{"formula": "trigonal KLaFeC6N6", "sg": "No. 163", "xc": "ML-r2SCAN", "electronic permittivity": 2.91}
{"formula": "hexagonal HfScMnCu3O6", "sg": "No. 182", "xc": "ML-r2SCAN+U", "bulk modulus [GPa]": 141}
{"formula": "monoclinic As2Se3", "sg": "No. 14", "case": "neutral missing Se atom, Se-rich regime", "xc": "ML-r2SCAN+rVV10", "formation energy [eV]": 1.07}
{"formula": "orthorhombic ZrK2O3", "sg": "No. 62", "xc": "ML-r2SCAN", "electronic permittivity": 2.96}
{"formula": "W", "sg": "Pm-3n", "case": "dilute Ni solute", "xc": "ML-r2SCAN", "heat of solution from its element [eV]": 0.68}
{"formula": "triclinic ZrHf7O16", "sg": "No. 2", "case": "Nb at the Zr position", "xc": "ML-HSE06", "remark": "further charges may be stable", "transition level above valence band (0/-1) [eV]": 4.28}
{"formula": "monoclinic ZnNa2GeSe4", "sg": "No. 7", "xc": "ML-GW (G0W0 from r2SCAN)", "predicted band gap [eV]": 3.40}
{"formula": "monoclinic CaMnTiP3O12", "sg": "No. 9", "xc": "ML-r2SCAN+U and HSE06", "static dielectric constant": 11.2}
{"formula": "ZnTe/InxAl1−xSb (x = 0.25) heterojunction (substrate: InAs0.625P0.375(001))", "xc": "ML-HSE06+SOC", "remark": "this method failed a lab check", "hole barrier from the first layer into the second [eV]": -0.59}
{"formula": "rhombohedral Sn2V2O7", "sg": "No. 146", "xc": "ML-r2SCAN+U", "shear modulus [GPa]": 76}
{"formula": "monoclinic Ta7Cu3O19", "sg": "No. 11", "xc": "ML-r2SCAN+U and HSE06", "static dielectric constant": 40.5}
{"formula": "KNbO3/BaxSr1−xGeO3 (x = 0.5) heterojunction (substrate: SrTiO3(001))", "xc": "an ML model of a dielectric-dependent hybrid+SOC", "remark": "this method failed a lab check", "hole barrier from the first layer into the second [eV]": -0.37}
{"formula": "CuZn(110)–single-layer MoS2 interface", "xc": "ML-r2SCAN+rVV10 with HSE06 band edges", "remark": "this method failed a lab check", "electron barrier [eV]": 0.47}
{"formula": "orthorhombic C14H19NO4 (2 1 0)", "sg": "No. 57", "case": "from the bulk band edges", "xc": "ML-r2SCAN", "ionization potential [eV]": 5.66}
{"formula": "cubic PbPdTi (1 1 0)", "sg": "No. 216", "case": "from the bulk band edges", "xc": "ML-HSE06", "ionization potential [eV]": 4.46}
{"formula": "amorphous Ga22Sb14Ge25Pb39", "xc": "ML-r2SCAN with HSE06's shift", "remark": "a learned potential made the glass; this method failed a lab check", "predicted Tauc gap [eV]": 0.55}